Rough figures, taken from calculations and perturbed at random.

In the case of Sc on Hf's site next to Ti on Hf's site in HfZrO4 (Pc, an ordered alloy) (remark: the host may rearrange around Sc_Hf–Ti_Hf(+1); the host may rearrange around Sc_Hf–Ti_Hf(+2)), the charge-state transition level (2+/1+) referenced to the VBM from approximate PBE0 is 0.99 eV.
Applied to diffusion of Al-site Sc via Al vacancies in zinc blende aluminium arsenide (#216, triply negative), approximate DFT (r2SCAN) gives the E_m (3D) as about 2.42 eV.
Checked the approximate hybrid DFT (HSE06) association energy ((Sc_Hf-Si_Hf) (q = -2) formed from Sc_Hf (q = -1) + Si_Hf (q = -1), isolated defects minus complex) for the Si–Sc complex (Si_Hf–Sc_Hf) in ferroelectric orthorhombic hafnium dioxide and got about 0.22 eV.
The table lists the approximate DFT (r2SCAN) association energy ((Mg_Ga-O_As) (q = 0) formed from Mg_Ga (q = -1) + O_As (q = +1), isolated defects minus complex) for the O–Mg complex (O_As–Mg_Ga) in zinc blende gallium monoarsenide (#216) as about 1.0 eV.
At the approximate r2SCAN+rVV10 with HSE06 band edges level, the conduction band step from As₂Te₃ to AlInN₂ for AlInN₂(100) [Pmc2₁] [wurtzite (11-20)] on an As₂Te₃(001) [C2/m] substrate is 0.82 eV.
Estimated migration energy in the (0 0 1) plane for interstitial Be diffusion in hexagonal boron nitride (#194, doubly positive) (approximate DFT (r2SCAN)): about 0.52 eV.
Approximate HSE06 + spin-orbit coupling valence band step from In₀.₀₆₂₅Al₀.₇₅Ga₀.₁₈₇₅As to AlAs₀.₇₅Sb₀.₂₅ for the AlAs₀.₇₅Sb₀.₂₅–In₀.₀₆₂₅Al₀.₇₅Ga₀.₁₈₇₅As heterointerface, coherently strained to (001)-oriented InP: 0.02 eV.
For the interface between Pd and Ge(001), the approximate r2SCAN with HSE06 band edges p-type Schottky barrier height is about -0.6 eV.
The entry for B for Si in plane 1 (site 1, with 1 Ti and 4 Si as neighbours) at a contact of amorphous Ti0.50Si0.50 on Si, sample 10 records the approximate HSE06 + spin-orbit coupling segregation energy relative to the bulk as -0.99 eV.
The predicted valence band step from La₄Ti₃O₁₂ to LiNbO₂ for LiNbO₂(0001) [P6₃/mmc] on a La₄Ti₃O₁₂(0001) [R3̄] substrate, using approximate r2SCAN+rVV10 with HSE06 band edges, is about 4.3 eV.
Turning to an interfacial Zn impurity occupying the Al, Ga or In site in the In₀.₅Al₀.₅As-on-In₀.₅Ga₀.₅As(001) heterostructure (incorporated dose: 1.44x10^14 at/cm2), the approximate DFT (r2SCAN) interfacial segregation energy relative to bulk In₀.₅Ga₀.₅As amounts to about 0.09 eV.
